Surrogate-model predictions for possibly hypothetical materials.

At the ML-HSE06 level, S_Li in LiPaSeS₂ (space group P2₁/m) (remark: further charges may be stable) shows an ε(0/-) − Ev of 1.08 eV.
At the ML-r2SCAN level, KLi2Ba4Ru2H15 (space group P-3m1) shows a modulus of rigidity of 23.9 GPa.
According to ML-r2SCAN, Ca6Cu30Bi3Pt2 (space group Pmmm) has an intraband plasma energy at the r2SCAN level of 3.77 eV.
According to ML-r2SCAN, K₃Ag₃P₂ (space group R3̄m) has an effective mass of electrons of 0.34 mₑ.
According to ML-r2SCAN, Ag₃(SiO₃)F(0001) (space group R3̄c) (from the bulk band edges) has an ionization potential (IP) of 6.39 eV.
According to ML-HSE06, Ca₁₅Sn₂P₉Cl₄F₇ (space group P6₃/mcm) has an ε_inf of 5.21.
According to ML-r2SCAN+rVV10 with HSE06 band edges, the Zn(0001)/rhombohedral trifluoride-type AlF₃(112̄0) interface has an n-SBH of 1.31 eV.
At the ML-r2SCAN+rVV10 level, C₅H₁₅B₁₀IO₂ (space group P1̄) shows an effective mass of electrons of 8.5 mₑ.
At the ML-r2SCAN level, YAu on GaN(0001) shows an interface energy E_int of 0.63 J/m².
According to ML-HSE06, on the structure from r2SCAN, lithium orthotantalate (space group I4/mmm) has a high-frequency dielectric constant (HSE06) of 3.84.
According to ML-r2SCAN+rVV10, Fm-3m Xe(110) on Cc Cu2GeS3(010) (remark: this method failed a lab check) has a W_sep of 0.15 J/m².
At the ML-r2SCAN with HSE06 band edges level, Sn on As's site in NbTlAs2 (space group I-42d) (remark: further charges may be stable) shows an ε(0/-) − Ev of 0.34 eV.